# A fitted model's guesses for possibly hypothetical materials

[ML-r2SCAN+rVV10] Im-3m Li(110) on I-42d CuGaS2(101) (remark: this method failed a lab check): work of separation per unit area = 1.71 J/m2
[ML-r2SCAN+rVV10] Fm-3m Cu(100) on Fm-3m TiN(100) (remark: this method failed a lab check): work of separation per unit area = 1.80 J/m2
[ML-r2SCAN+rVV10] RbNdS2(10-14) covered by ZnPdF6(01-12) (remark: this method failed a lab check): work of separation per unit area = 0.86 J/m2
[ML-r2SCAN+rVV10] Immm Na2PtO2(001) on Fd-3m LaPt2(100) (remark: this method failed a lab check): work of separation per unit area = 1.67 J/m2
[ML-r2SCAN+rVV10] ZnGa2O4(111) covered by Mo2B(001) (remark: this method failed a lab check): work of separation per unit area = 2.79 J/m2
[ML-r2SCAN+rVV10] TiCoSb(110) covered by Cu(100) (remark: this method failed a lab check): work of separation per unit area = 2.81 J/m2
[ML-r2SCAN+rVV10] Ni2Ge(100) covered by CaMg2As2(0001) (remark: this method failed a lab check): work of separation per unit area = 2.02 J/m2
[ML-r2SCAN+rVV10] LaTaO4(100) covered by TiN(100) (remark: this method failed a lab check): work of separation per unit area = 0.99 J/m2